Estimates, from a fitted model

# ML-estimated Young's modulus [gigapascals]; ML-estimated volume per atom [Å³]; ML-estimated thermal conductivity [W/m·K]; ML-estimated enthalpy of formation [eV per atom]
Y₂Se₃ (yttrium sesquiselenide) | 66, 27.8, 2.59, -2.14
Mn4N0.78C0.22 | 221, 11.44, 9.6, -0.16
Cl₀.₀₃Mg₁.₉₇Au | 65, 19.07, 63, -0.46
Sr0.6Ba1.4TiO4 | 107, 16.49, 1.67, -3.35
ClB₂H₁₄N₂ | 16.3, 9.02, 1.77, -0.27
FeRu₂P | 249, 12.55, 11.9, -0.38
Si₂P₂O | 79, 18.23, 11.2, -1.02
GaN₀.₉₆Sb₀.₀₄ | 262, 11.95, 45.3, -0.64
CePb₂Ge₂Pd₂ | 87, 21.6, 10.9, -0.56
Y0.2Pd0.8 | 154, 16.93, 46.5, -0.64
Cs₆OBr₄ | 17.9, 41.6, 0.480, -1.83
Li2Pt5 | 185, 14.25, 47.6, -0.38
NaInH4 | 18.1, 14.56, 2.37, -0.03
Yb₅Bi₃As₃ | 66, 26.6, 3.74, -1.06
C₂.₆₄Ni₂Sn₀.₃₆ | 190, 9.97, 19.3, 0.16
AgGeAlSe₃ | 46.6, 23.8, 0.58, -0.55